Learned estimates of DFT results for possibly hypothetical materials:

According to ML-PBEsol, ScTcGe in P-62m has an electrical resistivity at 300 K of 96 uOhm cm.
At the ML-r2SCAN level, La9Zn2Ag2Sn in R-3 shows an electrical resistivity at 300 K of 252 uOhm cm.
At the ML-r2SCAN level, the Mg-Pd-Bi compound MgPdBi in F-43m, cubic shows an electrical resistivity at 300 K of 11 uOhm cm.
According to ML-r2SCAN, thorium cobalt germanide (ThCoGe) in Cmc21, orthorhombic has an electrical resistivity at 300 K of 93 uOhm cm.
According to ML-r2SCAN, TiV2LiC2 in P63/mmc has an electrical resistivity at 300 K of 26 uOhm cm.
According to ML-r2SCAN, the Pd-Ag-Sn compound PdAgSn in P-62m, hexagonal has an electrical resistivity at 300 K of 14 uOhm cm.
According to ML-r2SCAN, AsTe2 in P-3m1, trigonal has an electrical resistivity at 300 K of 22 uOhm cm.
According to ML-r2SCAN, titanium beryllium carbide (Ti2Be2C3) in P-3m1, trigonal has an electrical resistivity at 300 K of 15 uOhm cm.
According to ML-r2SCAN, hafnium copper germanide (Hf2CuGe4) in P4/mmm, tetragonal has an electrical resistivity at 300 K of 21 uOhm cm.
According to ML-r2SCAN, the Ti-Al compound TiAl3 in I4/mmm, tetragonal has an electrical resistivity at 300 K of 11 uOhm cm.
According to ML-r2SCAN, rhenium ruthenium phosphide (Re2RuP3) in Pnma, orthorhombic has an electrical resistivity at 300 K of 76 uOhm cm.
According to ML-r2SCAN, HfSc3OsIr3Y4 in R3m, rhombohedral has an electrical resistivity at 300 K of 56 uOhm cm.
According to ML-r2SCAN, Hf4Ga2CN in P63/mmc has an electrical resistivity at 300 K of 33 uOhm cm.
At the ML-r2SCAN level, tungsten manganese phosphide (WMnP2) in P63/mmc, hexagonal shows an electrical resistivity at 300 K of 44 uOhm cm.
At the ML-r2SCAN level, Sr2I5O9 in P4/mmm, tetragonal shows an electrical resistivity at 300 K of 45 uOhm cm.
At the ML-r2SCAN level, PdCu2Au2 in Cmc21 shows an electrical resistivity at 300 K of 5 uOhm cm.